{"formula": "amorphous Sb51Ti49 oxide", "xc": "ML-r2SCAN+rVV10", "remark": "a learned potential made the glass", "formation energy [eV/atom]": -2.33}